We used a machine-learned model to estimate what the named method would give for every value below; these are not calculations or measurements. Some random noise has been added.

If ML-estimated hybrid DFT (HSE06) is used for aluminum at an interstitial site added to a cluster of two Bi substituted next to a vacancy in silicon-I (remark: all defects neutral), the resulting binding energy of the added interstitial is 3.8 eV.
We consider Ru on Ge's site next to W on Ge's site in zinc-blende SiGe (F-43m, an ordered alloy), for which the ML-estimated hybrid DFT (HSE06) binding energy of the complex (neutral defects, > 0 is attractive) is about 0.36 eV.
The ML-estimated hybrid DFT (HSE06) binding energy (positive if they attract) (between neutral defects) for Ba on Si's site next to Zr on Si's site in zinc-blende SiGe (F-43m, an ordered alloy) is about 1.4 eV.
If you need the pairing energy (positive if bound) for neutral pair from neutral constituents for a germanium vacancy next to silicon-site lithium in zinc-blende SiGe (F-43m, an ordered alloy), ML-estimated hybrid DFT (HSE06) gives about 1.50 eV.
Here the capture energy (drop in energy on adding one neutral interstitial to the neutral cluster) for an extra tungsten atom between lattice sites added to the vacancy-centred B2V cluster in elemental silicon is given by ML-estimated hybrid DFT (HSE06) as 3.80 eV.
ML-estimated hybrid DFT (HSE06) binding energy (energy released on pairing) for neutral defects for a Cl–Br defect pair (Cl_Si–Br_Si) in silicon-I: 2.4 eV.
Modelling a substitutional selenium atom next to a tungsten interstitial defect in diamond cubic silicon with ML-estimated hybrid DFT (HSE06), one finds that the binding energy (neutral pair from neutral constituents, positive = bound) is about 0.6 eV.
With ML-estimated hybrid DFT (HSE06), the pair binding energy (isolated defects minus complex) for neutral pair from neutral constituents for the Mo-Pt pair (Mo_i–Pt_i) in germanium is 1.0 eV.
Within ML-estimated hybrid DFT (HSE06), the binding energy (positive if they attract) (between neutral defects) for vanadium on Ge's site next to interstitial Pd in zinc-blende SiGe (F-43m, an ordered alloy) comes to 1.4 eV.
As for the defect in Si made by adding a single sodium interstitial to a vacancy decorated with one Bi on adjacent substitutional sites, the capture energy (drop in energy on adding one neutral interstitial to the neutral cluster) with ML-estimated hybrid DFT (HSE06) comes out at 1.6 eV.
The binding energy (positive if they attract) (between neutral defects) obtained with ML-estimated hybrid DFT (HSE06) for the sulfur-palladium pair (S_i–Pd_i) in diamond-cubic germanium is 0.83 eV.
Note that the ML-estimated hybrid DFT (HSE06) interstitial-to-cluster binding energy for a vacancy decorated with three Sb on adjacent substitutional sites in diamond cubic Si (Fd-3m) after capturing a single palladium interstitial (remark: all defects neutral) is about 1.7 eV.
